Estimated by a model fitted to DFT

Fd-3m HfMo2(100) on I4/mmm Y2BiO2(001) / surrogate r2SCAN+rVV10 / work per unit area to separate the interface into two free surfaces 3.47 J/m^2
MgSe2(110) on a ZnSnSb2(110) substrate / surrogate r2SCAN+rVV10 / work per unit area to separate the interface into two free surfaces 0.82 J/m^2
TaSb2(20-1) on a CuSe2(010) substrate / surrogate r2SCAN+rVV10 / work per unit area to separate the interface into two free surfaces 0.8 J/m^2
Fm-3m Au(100) on P42/nmc ZrO2(100) / surrogate r2SCAN+rVV10 (remark: this method failed a lab check: work of separation) / work per unit area to separate the interface into two free surfaces 0.98 J/m^2
V(110) on Sc-ended ScB2(11−21) (aluminium diboride structure) / surrogate r2SCAN+rVV10 (remark: this method has passed no lab check, and failed one on pairs that react) / reversible work per unit area to separate the interface into two free surfaces 3.15 J/m^2
Fd-3m LaMg2(111) on Fm-3m Ag(100) / surrogate r2SCAN+rVV10 / work per unit area to separate the interface into two free surfaces 2.15 J/m^2
Fd-3m HfW2(100) on I4/mmm TiH2(101) / surrogate r2SCAN+rVV10 / work per unit area to separate the interface into two free surfaces 3.26 J/m^2
Sc2C(0001) on a Pd(111) substrate / surrogate r2SCAN+rVV10 / work per unit area to separate the interface into two free surfaces 4.78 J/m^2
Pmmn CuTe(001) on P-421c Pd4S(001) / surrogate r2SCAN+rVV10 / work per unit area to separate the interface into two free surfaces 1.63 J/m^2
LaH2(110) on a ZrB2(10-11) substrate / surrogate r2SCAN+rVV10 / work per unit area to separate the interface into two free surfaces 1.47 J/m^2
Cmcm CaAg(001) on Pnma PbBi2S4(001) / surrogate r2SCAN+rVV10 (remark: this method failed a lab check: work of separation) / work per unit area to separate the interface into two free surfaces 1.98 J/m^2
Fm-3m VH2(110) on Fd-3m LaNi2(110) / surrogate r2SCAN+rVV10 / work per unit area to separate the interface into two free surfaces 2.78 J/m^2
Be2C(111) on a Ba3Nb2O8(0001) substrate / surrogate r2SCAN+rVV10 / work per unit area to separate the interface into two free surfaces 0.62 J/m^2
I4/m CsAgO(110) on P-3m1 HfS2(0001) / surrogate r2SCAN+rVV10 / work per unit area to separate the interface into two free surfaces 0.37 J/m^2
NiS(11-20) on a Cs2GeF6(111) substrate / surrogate r2SCAN+rVV10 (remark: this method failed a lab check: work of separation) / work per unit area to separate the interface into two free surfaces 0.22 J/m^2
PtSe2(0001) on an IrO2(100) substrate / surrogate r2SCAN+rVV10 / work per unit area to separate the interface into two free surfaces 0.67 J/m^2
fcc Co(111) on a GeSb2Te4(0001) substrate / surrogate r2SCAN+rVV10 (remark: this method failed a lab check: work of separation) / work per unit area to separate the interface into two free surfaces 1.36 J/m^2
Al(111) coating on TiAl-terminated Ti3AlC(001) / surrogate r2SCAN+rVV10 (remark: this method has passed no lab check, and failed one on pairs that react) / reversible work per unit area to separate the interface into two free surfaces 2.44 J/m^2
bcc W(110) on a SnF4(001) substrate / surrogate r2SCAN+rVV10 (remark: this method failed a lab check: work of separation) / work per unit area to separate the interface into two free surfaces 0.94 J/m^2
F-43m AlSb(110) on C2/m Al2O3(100) / surrogate r2SCAN+rVV10 / work per unit area to separate the interface into two free surfaces 0.22 J/m^2
P-62m Pt2Ge(10-10) on Fm-3m HfC(100) / surrogate r2SCAN+rVV10 / work per unit area to separate the interface into two free surfaces 2.92 J/m^2
V5Si3(110) on a Sr2Nb2O7(010) substrate / surrogate r2SCAN+rVV10 (remark: this method failed a lab check: work of separation) / work per unit area to separate the interface into two free surfaces 1.47 J/m^2
Ta3AlC2(0001) on a Hf3Te2(001) substrate / surrogate r2SCAN+rVV10 / work per unit area to separate the interface into two free surfaces 1.71 J/m^2
BaAgP(11-20) on an InAs(111)A substrate / surrogate r2SCAN+rVV10 / work per unit area to separate the interface into two free surfaces 1.01 J/m^2
TiRe(111) on a TaC(100) substrate / surrogate r2SCAN+rVV10 / work per unit area to separate the interface into two free surfaces 4.09 J/m^2
TbMg(110) on a Sr4As2O(001) substrate / surrogate r2SCAN+rVV10 (remark: this method failed a lab check: work of separation) / work per unit area to separate the interface into two free surfaces 0.76 J/m^2
Pd3Te2(021) on a CuS(0001) substrate / surrogate r2SCAN+rVV10 / work per unit area to separate the interface into two free surfaces 1.29 J/m^2
Sr(001) on V-ended V2AlC(0001) (211 MAX structure) / surrogate r2SCAN+rVV10 (remark: this method has passed no lab check, and failed one on pairs that react) / reversible work per unit area to separate the interface into two free surfaces 1.79 J/m^2
BaAg5(0001) on a Ba2BiSbO6(0001) substrate / surrogate r2SCAN+rVV10 (remark: this method failed a lab check: work of separation) / work per unit area to separate the interface into two free surfaces 1.22 J/m^2
Pm-3m LuPd(110) on P63/mmc Zr(10-11) / surrogate r2SCAN+rVV10 / work per unit area to separate the interface into two free surfaces 2.79 J/m^2
K(110) coating on SrSnO3(001) / surrogate r2SCAN+rVV10 (remark: this method failed a lab check: a work of adhesion's change between two substrates) / reversible work per unit area to separate the interface into two free surfaces 1.4 J/m^2
SiC(110) [F-43m] on a TlSbTe2(0001) substrate / surrogate r2SCAN+rVV10 / work per unit area to separate the interface into two free surfaces 0.75 J/m^2